{"formula": "K6CdAs2Se", "sg": "R-3m", "xc": "ML-r2SCAN", "low-frequency dielectric constant": 8.0}
{"formula": "ZnCu2C3F20", "sg": "R3", "xc": "ML-r2SCAN", "low-frequency dielectric constant": 5.77}
{"formula": "Cu2ZnSnO4", "sg": "Cc", "xc": "ML-r2SCAN", "low-frequency dielectric constant": 10.7}
{"formula": "RuS3O9", "sg": "Cc", "xc": "ML-r2SCAN+U and HSE06", "low-frequency dielectric constant": 5.15}
{"formula": "FeClF", "sg": "P4₂/mmc, no. 131", "xc": "ML-r2SCAN+U and HSE06", "low-frequency dielectric constant": 7.7}
{"formula": "Al₂GeS", "sg": "P4̄m2, no. 115", "xc": "ML-r2SCAN", "low-frequency dielectric constant": 12.0}
{"formula": "CrO₃", "sg": "Pmmn, no. 59", "xc": "ML-r2SCAN", "low-frequency dielectric constant": 9.3}
{"formula": "LiAgF₆·3H₂O", "sg": "P6₃mc, no. 186", "xc": "ML-r2SCAN and r2SCAN+rVV10", "low-frequency dielectric constant": 6.09}
{"formula": "FeAs4", "sg": "C2/c", "xc": "ML-r2SCAN", "low-frequency dielectric constant": 26.5}
{"formula": "DyHoP₂O₈", "sg": "Pmmn, no. 59", "xc": "ML-r2SCAN", "low-frequency dielectric constant": 9.9}
{"formula": "Sc(HCO₂)₃", "sg": "R3̄c, no. 167", "xc": "ML-r2SCAN and r2SCAN+rVV10", "low-frequency dielectric constant": 5.43}
{"formula": "NaGe₃N₄", "sg": "Aea2, no. 41", "xc": "ML-r2SCAN", "low-frequency dielectric constant": 10.2}
{"formula": "LiLa2AlPoSe2O10", "sg": "P4/mmm", "xc": "ML-HSE06", "low-frequency dielectric constant": 21.3}
{"formula": "Cu2MgSnTe4", "sg": "Pmn21", "xc": "ML-r2SCAN", "low-frequency dielectric constant": 13.0}
{"formula": "CaSc₂Se₄", "sg": "Pnma, no. 62", "xc": "ML-r2SCAN", "low-frequency dielectric constant": 19.3}
{"formula": "CaSiO₃", "sg": "C2/c, no. 15", "xc": "ML-r2SCAN", "low-frequency dielectric constant": 8.5}